# Approximate values from a learned model for real and hypothetical materials (not simulated directly)

We ran ML-DFT (r2SCAN) on Ag2MnGeS4 in Pna21 and found that its estimated bandgap energy is 1.57 eV. When C8H6N4O8 in P21/c is calculated with ML-r2SCAN+rVV10, the estimated bandgap energy is 2.74 eV. When Hf4PuO10 in R-3m is calculated with ML-r2SCAN+U, the estimated bandgap energy is 1.88 eV. When Ca2Y8Pt9 in R-3m is calculated with ML-DFT (r2SCAN), the estimated bandgap energy is 0.00 eV. We ran ML-r2SCAN+rVV10 on I4AsS3 in Cmmm and found that its estimated bandgap energy is 0.00 eV. We ran ML-DFT (r2SCAN) on Fe3Cu2Ag in P-3m1 and found that its estimated bandgap energy is 0.00 eV. We ran ML-DFT (r2SCAN) on Ti5HgB8 in P-6m2 and found that its estimated bandgap energy is 0.00 eV. When Tl3YSb2Se6 in C2/m is calculated with ML-r2SCAN+rVV10, the estimated bandgap energy is 0.72 eV. We ran ML-DFT (r2SCAN) on K2Mg3TiI6Cl6 in P-1 and found that its estimated bandgap energy is 1.13 eV. When BaAu2In in R-3m is calculated with ML-DFT (r2SCAN), the estimated bandgap energy is 0.00 eV. When Ho2MgSn2 in P4/mbm is calculated with ML-DFT (r2SCAN) (remark: 4f levels left out), the estimated bandgap energy is 0.00 eV. We ran ML-r2SCAN+rVV10 on Ca3GaAs3 in Cmce and found that its estimated bandgap energy is 0.82 eV. When NH4Ga4F12 in P3m1 is calculated with ML-DFT (r2SCAN), the estimated bandgap energy is 0.00 eV. We ran ML-r2SCAN+rVV10 on Sr4P2O in I4/mmm and found that its estimated bandgap energy is 1.54 eV. We ran ML-DFT (r2SCAN) on Na2CdPt2O6 in C2/m and found that its estimated bandgap energy is 2.05 eV. When ordered Sr0.75Ca0.25S in Cmmm is calculated with ML-r2SCAN+rVV10, the estimated bandgap energy is 2.83 eV.